Surrogate-model predictions for real and hypothetical materials (not calculations)

ML-r2SCAN+rVV10 with HSE06 band edges run on ScPS3 [Pnma], F on S's site (remark: further charges may be stable) finished: transition level above valence band (+1/0) = 1.30 eV
ML-HSE06 hybrid DFT run on Ag2CdSiTe4 [I-42m], Li on Cd's site (remark: further charges may be stable) finished: transition level above valence band (0/-1) = 0.05 eV
ML-r2SCAN meta-GGA run on Ag9PtPd2 [Pnna] finished: estimated band gap = 0.00 eV
ML-r2SCAN+rVV10 run on Rb5IF4 [C2/m] finished: mean electron effective mass = 0.46 m_e
ML-HSE06 hybrid DFT run on SrSc2SiO6 [Cmc21] finished: estimated band gap = 5.85 eV
ML-r2SCAN meta-GGA run on amorphous SiO2/HfO2 with an oxide layer of 75% In and 25% Sr (remark: a learned potential made the glass; this method failed a lab check; the HfO2 is largely crystalline) finished: threshold shift = -0.513 V
ML-r2SCAN with HSE06 band edges run on Sr2Zn2O2SeS [P3m1], Al on Zn's site (remark: further charges may be stable) finished: transition level above valence band (+1/0) = 3.08 eV
ML-r2SCAN meta-GGA run on (10-10)-oriented AuMo8V5TaZr5 surface [P3m1] finished: adsorption energy of F by r2SCAN = -2.68 eV
ML-r2SCAN+rVV10 run on CuMoO4 [P21/m], at 300 K finished: isotopically pure lattice thermal conductivity = 5.3 W/(m K)
ML-r2SCAN+rVV10 with HSE06 band edges run on I-42d CuInSe2 (101)/P-3m1 Pr2O2Se (0001) (remark: 4f levels left out) finished: valence offset (film less substrate) = 0.13 eV
ML-r2SCAN meta-GGA run on ZnBi2B2O7 [Pba2] finished: shear modulus = 47.2 GPa
ML-r2SCAN+rVV10 run on amorphous Ge–W–Zr–O (23.2 at.% Ge, 4.8 at.% W, 3.8 at.% Zr and 68.3 at.% O) (remark: a learned potential made the glass) finished: formation energy = -1.99 eV/atom